# Output of a DFT surrogate for real and hypothetical materials (not calculations)

barium calcium bismuth antimonide (Ba2Ca13Bi4Sb8) in Cmce | ML-r2SCAN+rVV10 (remark: without LO-TO splitting) | highest phonon wavenumber at q = 0 (without LO–TO splitting) 229 cm⁻¹
Ra6Se5S in C2/m | ML-r2SCAN+rVV10 (remark: without LO-TO splitting) | highest phonon wavenumber at q = 0 (without LO–TO splitting) 155 cm⁻¹